Estimates, from a fitted model

For each compound: ML-estimated band-gap energy [electron-volts]; ML-estimated bulk modulus [GPa]; ML-estimated melting point [K]
Sm3GeS6Cl | 2.7, 60, 1524
Mn0.8Co0.2TiO3 | 2.1, 170, 1677
NaTa3Te2O12 (space group P-3m1, no. 164) | 4.1, 76, 1426
NaSrTm3H12 | 3.2, 54, 1112
EuWO3 | 0.62, 170, 2181
ZnGe0.56Sn0.44Cu2S4 | 1.8, 78, 1274
Ca2AlPO6 | 7.0, 170, 1869
CeRh5IO11 | 1.2, 180, 1615
Ge2Bi2Te4.95Se0.05 | 0.33, 39, 814
BaTmCuS3 | 2.4, 59, 1615
Sn0.55Ge0.45O2 | 4.0, 220, 1765
La0.12Ga0.38In0.5P0.75As0.25 | 1.4, 70, 1257
Cd3AsS4Br | 2.5, 35, 1025
Si2S5 | 3.3, 14, 832
Rb2S0.9Se0.1 | 2.5, 19, 1036
Fe2ClO2F | 2.4, 46, 1067
Tl6Sn2Ge6O23 | 2.9, 90, 1221
Pr0.04Gd0.96Cl3 | 5.6, 39, 931
Tb3Ta5O17 | 4.1, 170, 2204
K2CdGe3Se8 | 2.3, 20, 856
La6Eu2Cr2S6O11 | 1.7, 110, 1933
In2K2S6Si | 3.3, 22, 1087
YbAgTeS | 1.3, 56, 1342
S0.04Se0.96P2 | 1.9, 15, 675
Nd2MgSnO6 | 4.8, 150, 2250
B2Se3 | 2.3, 18, 762
Sr2FeAg2(SO)2 | 1.7, 71, 1488
F2 | 6.1, 4.0, 78.0
In2SeTe2 | 1.1, 27, 1015
CaMn(PbO3)2 | 1.4, 120, 1478
CsCrCdS3 | 1.8, 32, 1304
AgYGa4Se8 | 1.9, 44, 1253